AgNbO3/LaInO3 on CaZrO3(001)
functional: an ML model of a dielectric-dependent hybrid with spin–orbit coupling
remark: this method failed a lab check
hole barrier from AgNbO3 into LaInO3: 0.68 eV

tetragonal CrAl3Zn4 (P4/mmm)
functional: ML-DFT-r2SCAN
bare plasma frequency ω_pl: 5.18 eV

Sr2AgCo (Amm2)
functional: ML-DFT-r2SCAN
predicted energy gap: 0.00 eV

Ba4Zr13Fe2O27 (P21)
functional: ML-r2SCAN+U
predicted energy gap: 0.77 eV

cubic AcPd2Cd(211) surface (Fm-3m)
functional: ML-DFT-r2SCAN
surface energy σ: 0.80 J/m2

tetragonal SrHg3LuInHf8Cu3Te6 (I4/mmm)
functional: ML-DFT-PBEsol
modulus of rigidity: 32.5 GPa

junction between PbHf0.75Ge0.25O3 and Ba0.5Sr0.5Sn0.5Ti0.5O3, (001) orientation, at the in-plane lattice constant of PrScO3
functional: an ML model of a dielectric-dependent hybrid with spin–orbit coupling
remark: this method failed a lab check
electron barrier from PbHf0.75Ge0.25O3 into Ba0.5Sr0.5Sn0.5Ti0.5O3: 0.63 eV

orthorhombic MgW2S6 (Pmn21)
functional: ML-DFT-HSE06
clamped-ion dielectric permittivity ε(∞): 7.87

tetragonal BeSiN2 (I-42d), temperature: 300
functional: ML-DFT-r2SCAN
average lattice thermal conductivity κ_L at room temperature without isotope scattering (Boltzmann transport equation, r2SCAN): 188 W/(m K)

hexagonal Mn2Sb3O8 (P63mc)
functional: ML-r2SCAN+rVV10
bulk modulus B_0: 72 GPa

interface between Ta3Re and amorphous silica
functional: ML-DFT-r2SCAN
remark: a learned potential made the glass; this method failed a lab check
metal gate effective work function: 4.01 eV

Y2MoO6 (P212121), N on O's site
functional: ML-DFT-HSE06
remark: further charges may be stable
(+1/0) level relative to the valence band maximum: 2.06 eV